## β-(AlxIn1−x)2O3 (x = 0.75)/β-AlInxGa1−xO3 (x = 0.5) heterojunction, strained to β-Al0.5Ga1.5O3 (010)
an ML model of a dielectric-dependent hybrid with spin–orbit coupling results
remark: this method failed a lab check
CBO (β-AlIn0.5Ga0.5O3 relative to β-Al1.5In0.5O3): -0.82 eV

## La0.5Bi0.5Al0.5Sc0.5O3/LaScO3 on NdScO3(001)
an ML model of a dielectric-dependent hybrid with spin–orbit coupling results
remark: this method failed a lab check
CBO (LaScO3 relative to La0.5Bi0.5Al0.5Sc0.5O3): 1.75 eV

## LaAlxSc1−xO3 (x = 0.75)/CaSnO3 heterojunction, strained to AgNbO3 (001)
an ML model of a dielectric-dependent hybrid with spin–orbit coupling results
remark: this method failed a lab check
CBO (CaSnO3 relative to LaAl0.75Sc0.25O3): -1.75 eV

## BaxCa1−xTiO3 (x = 0.5)/LaGaO3 heterojunction, strained to LaGaO3 (001)
an ML model of a dielectric-dependent hybrid with spin–orbit coupling results
remark: this method failed a lab check
CBO (LaGaO3 relative to Ba0.5Ca0.5TiO3): 2.10 eV